Estimates for ideal, clean interfaces

Task: estimate the estimated r²SCAN+rVV10 result for Pm-3m MgAu(111) on P6/mmm ThNi2(0001).
Answer: work of separation 2.72 J/m²